Values estimated by a neural network for possibly hypothetical materials (not first-principles results):

[ML-r2SCAN+rVV10] SrTh2N3 (Immm), (013) surface: surface energy per unit area = 1.13 J m-2